Surrogate-model predictions

Compound & Method & Remark & Result \\
\hline
Ti(0001) on LaAlO3(11−20) (rhombohedral perovskite structure) & ML-r2SCAN+rVV10 & this method failed a lab check: a work of adhesion's change between two substrates & interfacial cleavage energy 2.5 J/m2 \\
film of orthorhombic AuSn4(001) on trigonal CaMg2As2(0001) & ML-r2SCAN+rVV10 & this method failed a lab check: work of separation & work of separation (WoS) 0.78 J/m2 \\
film of cubic YP(100) on hexagonal Dy(10-10) & ML-r2SCAN+rVV10 & - & work of separation (WoS) 1.57 J/m2 \\
film of 413 MAX phase AlTi4N3(0001) on rhombohedral Y2C(0001) & ML-r2SCAN+rVV10 & - & work of separation (WoS) 2.92 J/m2 \\
P-3m1 Ba3MgNb2O9(01-11) on R3m ZrCl2(0001) & ML-r2SCAN+rVV10 & - & work of separation (WoS) 0.37 J/m2 \\
film of cubic SrO(100) on cubic ZnGa2O4(100) & ML-r2SCAN+rVV10 & - & work of separation (WoS) 1.18 J/m2 \\
I4/m Ta4N5(100) on Cmcm LaRh(010) & ML-r2SCAN+rVV10 & - & work of separation (WoS) 2.36 J/m2 \\
film of Mn5Si3-type Y5Si3(0001) on rhombohedral B(10-11) & ML-r2SCAN+rVV10 & this method failed a lab check: work of separation & work of separation (WoS) 3.26 J/m2 \\
film of Heusler Co2FeSi(110) on orthorhombic ThS2(100) & ML-r2SCAN+rVV10 & this method failed a lab check: work of separation & work of separation (WoS) 1.48 J/m2 \\
Fm-3m Cu(100) on Pm-3m BaZrO3(110) & ML-r2SCAN+rVV10 & this method failed a lab check: work of separation & work of separation (WoS) 1.14 J/m2 \\
Zn(0001) deposited on Ti-terminated TiB2(0001) & ML-r2SCAN+rVV10 & this method has passed no lab check, and failed one on pairs that react & interfacial cleavage energy 3.54 J/m2 \\
Pm-3m TmAu(100) on Pm-3m LaPb3(100) & ML-r2SCAN+rVV10 & - & work of separation (WoS) 2.34 J/m2 \\
film of fcc Rh(111) on cubic MgAu(110) & ML-r2SCAN+rVV10 & - & work of separation (WoS) 3.15 J/m2 \\
film of spinel ZnCr2O4(110) on tetragonal AlGaAs2(112) [zincblende (110)] & ML-r2SCAN+rVV10 & - & work of separation (WoS) 1.62 J/m2 \\
film of cubic La2Hf2O7(110) on orthorhombic perovskite NaMgF3(001) & ML-r2SCAN+rVV10 & - & work of separation (WoS) 0.83 J/m2 \\
Pm-3m TmAu(111) on Fm-3m VH2(111) & ML-r2SCAN+rVV10 & - & work of separation (WoS) 2.04 J/m2 \\
film of delafossite PtCoO2(0001) on monoclinic LaNbO4(010) & ML-r2SCAN+rVV10 & this method failed a lab check: work of separation & work of separation (WoS) 2.04 J/m2 \\
film of tetragonal TaAs(103) on orthorhombic Ca2Sn(001) & ML-r2SCAN+rVV10 & this method failed a lab check: work of separation & work of separation (WoS) 1.63 J/m2 \\
film of fcc Pd(111) on emplectite BiCuS2(001) & ML-r2SCAN+rVV10 & this method failed a lab check: work of separation & work of separation (WoS) 1.67 J/m2 \\
film of MoSi2-type OsAl2(001) on cubic ScF3(110) & ML-r2SCAN+rVV10 & - & work of separation (WoS) 0.74 J/m2 \\
film of hexagonal Zr(0001) on cubic Pd3Sn(100) & ML-r2SCAN+rVV10 & - & work of separation (WoS) 4.8 J/m2 \\
Ag(111) deposited on KBr(110) & ML-r2SCAN+rVV10 & this method failed a lab check: a work of adhesion's change between two substrates & interfacial cleavage energy 0.41 J/m2 \\
I4/mmm MoSi2(101) on P63/mmc LiO(0001) & ML-r2SCAN+rVV10 & this method failed a lab check: work of separation & work of separation (WoS) 1.14 J/m2 \\
film of orthorhombic SrRuO3(100) on tetragonal CuInSe2(110) & ML-r2SCAN+rVV10 & this method failed a lab check: work of separation & work of separation (WoS) 1.37 J/m2 \\
film of fcc Cu(111) on rhombohedral RbTbSe2(10-14) & ML-r2SCAN+rVV10 & this method failed a lab check: work of separation & work of separation (WoS) 0.87 J/m2 \\
film of tetragonal Cr5B3(001) on hexagonal PtSb(10-10) & ML-r2SCAN+rVV10 & - & work of separation (WoS) 3.29 J/m2 \\
film of rhombohedral Ti2O3(11-20) on tetragonal CrO2(100) & ML-r2SCAN+rVV10 & - & work of separation (WoS) 3.87 J/m2 \\
Pm-3m TiIr3(100) on Fm-3m NiSi2(111) & ML-r2SCAN+rVV10 & - & work of separation (WoS) 4.64 J/m2 \\
film of oP10-CrB4(101) on hexagonal Zr5Ge3(10-10) & ML-r2SCAN+rVV10 & - & work of separation (WoS) 3.83 J/m2 \\
film of cubic CdTe(110) on c-BN(110) & ML-r2SCAN+rVV10 & - & work of separation (WoS) 0.26 J/m2 \\
P63/mmc PtSn(10-11) on P6/mmm NdGa2(10-12) & ML-r2SCAN+rVV10 & - & work of separation (WoS) 2.84 J/m2 \\
film of monoclinic CuAl(10-1) on delafossite PtCoO2(0001) & ML-r2SCAN+rVV10 & - & work of separation (WoS) 5.73 J/m2 \\